Surrogate-model predictions for materials that may not exist:

an ML model of a learned potential run on a-As33Te67 finished: mass density = 5.54 g/cm^3
an ML model of a learned potential run on amorphous Al44Si38Y18 oxide finished: mass density = 3.07 g/cm^3
an ML model of a learned potential run on a-Pd8Ge33As15Te11Se33 finished: mass density = 4.73 g/cm^3
an ML model of a learned potential run on amorphous 61.3Al2O3·27.4SiO2·11.3TiO2 finished: mass density = 2.85 g/cm^3